Neural-network predictions for known or invented materials (not first-principles results):

KRbZnSnCl6 [R3m] | ML-r2SCAN+rVV10 | effective mass (holes): 1.16 m₀
non-crystalline Ga-Sc-O-N (cation ratio Ga:Sc = 78:22, N/(N+O) = 0.15) | ML-r²SCAN (remark: a learned potential made the glass) | energy of formation: -2.26 eV atom⁻¹
amorphous In76Zn17Ga5Mg2 oxide | ML-r2SCAN+rVV10 (remark: a learned potential made the glass) | modulus of elasticity in tension: 108 GPa
CaHfO3–PbHf0.25Ti0.75O3 heterointerface, (001) orientation, at the in-plane lattice constant of PbHf0.25Ti0.75O3 | an ML model of a dielectric-dependent hybrid with spin–orbit coupling (remark: this method failed a lab check) | valence band offset E_v(CaHfO3) − E_v(PbHf0.25Ti0.75O3): -1.39 eV
PbZrO3–KTa0.25Nb0.75O3 heterointerface, (001) orientation, at the in-plane lattice constant of KNbO3 | an ML model of a dielectric-dependent hybrid with spin–orbit coupling (remark: this method failed a lab check) | conduction band offset E_c(KTa0.25Nb0.75O3) − E_c(PbZrO3): -0.96 eV
monoclinic Fe6SiB2 [C2/m], (100)-oriented surface | ML-r²SCAN | surface energy σ: 2.46 J m⁻²
CdS0.1875Se0.8125–In0.125Al0.1875Ga0.6875Sb heterointerface, (110) orientation, at the in-plane lattice constant of GaSb | ML-HSE06 with spin–orbit coupling (remark: this method failed a lab check) | valence band offset E_v(CdS0.1875Se0.8125) − E_v(In0.125Al0.1875Ga0.6875Sb): -1.56 eV
orthorhombic Rb2Li4BiSb [Pmm2] | ML-HSE06 | estimated band-gap energy: 1.08 eV